Neural-network predictions for known or invented materials (not simulated directly).

When Ta2Se deposited on aluminum antimonide (001) is calculated with ML-r2SCAN with HSE06 band edges (remark: this method failed a lab check), the electron barrier height is 1.04 eV.
When AlInAs2(100) [zincblende (110)] deposited on titanium digermanide (111) is calculated with ML-r2SCAN+rVV10 (remark: this method failed a lab check), the work of separation W_sep is 1.13 J/m².
When In2SnSe5 (space group P1) is calculated with ML-r2SCAN and r2SCAN+rVV10, the high-frequency dielectric constant is 6.70.
When Tl2Mg4Ba (space group P42/mnm, no. 136) is calculated with ML-r2SCAN, the bulk modulus B is 36.5 GPa.
When an aluminum phosphide (110)/germanium(111) stack is calculated with ML-r2SCAN+rVV10 with HSE06 band edges, the ΔE_v (AlP relative to Ge) is -1.71 eV.
We ran ML-r2SCAN+rVV10 on the silver(110)/1L hafnium disulfide junction and found that its rigid work of separation is 0.82 J/m².
We ran an ML model of a dielectric-dependent hybrid + spin-orbit coupling on KTaO3/NaTaO3 on NdGaO3(001) (remark: this method failed a lab check) and found that its ΔE_v (KTaO3 relative to NaTaO3) is 0.15 eV.
We ran ML-HSE06 on MgSc2O4 (space group Cmce) and found that its estimated band gap E_g is 4.79 eV.
When a sodium tantalate/SrZr0.25Ti0.75O3 heterostructure, (001) orientation, at the in-plane lattice constant of CaZrO3 is calculated with an ML model of a dielectric-dependent hybrid + spin-orbit coupling (remark: this method failed a lab check), the ΔE_c (SrZr0.25Ti0.75O3 relative to NaTaO3) is -0.28 eV.
When NaTa0.25Nb0.75O3/PbTi0.25Ge0.75O3 on YGaO3(001) is calculated with an ML model of a dielectric-dependent hybrid + spin-orbit coupling (remark: this method failed a lab check), the ΔE_c (PbTi0.25Ge0.75O3 relative to NaTa0.25Nb0.75O3) is 0.24 eV.
When Co2YLi4Te4F4 (space group P-3m1, no. 164) is calculated with ML-r2SCAN, the intraband plasma frequency is 1.86 eV.
We ran ML-r2SCAN+rVV10 on the cobalt aluminide (110)–nickel monosilicide (011) interface (remark: this method failed a lab check) and found that its work of separation W_sep is 3.26 J/m².
When Rb2ZnHf3S8 (space group R3m) is calculated with ML-r2SCAN+rVV10, the heat of formation is -1.67 eV/atom.
We ran ML-r2SCAN, quasi-harmonic to first order on CoP2 (space group Fm-3m) and found that its average linear CTE at 300 K (r2SCAN) is 7.6 10⁻⁶/K.
We ran ML-r2SCAN+rVV10 on Sb(0001) on W-ended W2B(001) (CuAl2 structure) (remark: this method failed a lab check) and found that its work of separation W_sep is 2.12 J/m².
We ran ML-HSE06 with spin-orbit coupling where it matters, over all directions on In2Mg3SO9 (space group P4/nmm, no. 129) and found that its conduction-band effective mass is 0.39 m_0.
When SbAs7O12 (space group P1, no. 1) is calculated with ML-r2SCAN, the modulus of rigidity (G) is 10.2 GPa.
We ran ML-r2SCAN+rVV10 on melt-quenched amorphous Si-Hf-O-N (cation ratio Si:Hf = 54:46, N/(N+O) = 0.19) (remark: a learned potential made the glass) and found that its ΔE_form is -2.87 eV/atom.
When TlAgBrCl3 (space group P1, no. 1) is calculated with ML-r2SCAN+U+rVV10, the heat of formation is -0.71 eV/atom.
We ran ML-r2SCAN on Rh2Ni14Zn3Ba (space group I4/mmm, no. 139) and found that its bulk modulus B is 149 GPa.
We ran ML-r2SCAN+U on V3KSi6O17 (space group Cc, no. 9) and found that its m_h is 20.9 m_0.
When a (10-14)-oriented HfLu2O4Se surface (space group R-3m, no. 166) is calculated with ML-r2SCAN, the γ_surf is 0.86 J/m².
We ran ML-HSE06 on Nb2H2AgN7O4 (space group P1, no. 1) and found that its estimated band gap E_g is 3.12 eV.
We ran ML-HSEsol on AlLuSb2 (space group P-4m2, no. 115) and found that its high-frequency dielectric constant is 11.1.